Learned estimates of DFT results.

When Sc2Ti5WN8 in No. 12 is calculated with ML-r2SCAN meta-GGA, the room-temperature resistivity is 42.0 μΩ cm. We ran ML-PBEsol with spin–orbit coupling on CuTe in Pmmn and found that its room-temperature resistivity is 27.7 μΩ cm. When CaSc4Cu8Pd3 in No. 149 is calculated with ML-PBEsol with spin–orbit coupling, the room-temperature resistivity is 28.2 μΩ cm. We ran ML-DFT (PBEsol) on MnCoSi in No. 189 and found that its room-temperature resistivity is 48 μΩ cm. When La4Ir6NO18 in P-1 is calculated with ML-r2SCAN meta-GGA, the room-temperature resistivity is 116 μΩ cm. When FePd3Pt2 in No. 65 is calculated with ML-r2SCAN meta-GGA, the room-temperature resistivity is 8.2 μΩ cm. When Mn3Ni in No. 123 is calculated with ML-r2SCAN meta-GGA, the room-temperature resistivity is 20.1 μΩ cm. We ran ML-r2SCAN meta-GGA on Ti2AlFe6Co2Sb in No. 156 and found that its room-temperature resistivity is 73 μΩ cm. We ran ML-r2SCAN meta-GGA on PmAg2Te in Cmcm and found that its room-temperature resistivity is 45.3 μΩ cm. When Fe2Zn9 in P21/c is calculated with ML-r2SCAN meta-GGA, the room-temperature resistivity is 42.5 μΩ cm. We ran ML-r2SCAN meta-GGA on TaBe2C2 in P-3m1 and found that its room-temperature resistivity is 21.3 μΩ cm. We ran ML-DFT (PBEsol) on Mg2ZrIr6 in No. 65 and found that its room-temperature resistivity is 27.6 μΩ cm.